MgFr₂I₅ (I4mm, tetragonal) by ML-r2SCAN+U+rVV10 shifted to the HSE06 gap -> optical absorption edge at 10 μm⁻¹ (direct transitions only) 1.95 eV
BaCuZnP2 (C2/m) by ML-r2SCAN -> absorptive part of the interband relative permittivity at 1.25 eV 5.22
Fm-3m SrO(100) on F-43m GaAs(111)A, fit 3 by ML-r2SCAN+rVV10 -> shortest film–substrate distance 1.96 Å
IrMgSc (P-62m, hexagonal) by ML-r2SCAN -> average phonon frequency 178 1/cm
W₁₂NbLaC₁₂ (R-3m, rhombohedral) by ML-r2SCAN -> stiffness coefficient c11 596 GPa
Ir₂Ag₄Ti₃Ta₉ (Imm2, orthorhombic) by ML-r2SCAN -> largest principal plasma frequency 3.21 eV
In₂Mg₉Ca₃As₂ (P4/mmm, tetragonal) by ML-r2SCAN -> bulk modulus divided by modulus of rigidity 1.58
In₃Cu₄La₂ (Cmce, orthorhombic) by ML-r2SCAN -> reflectance (λ = 450 nm) 51.5 %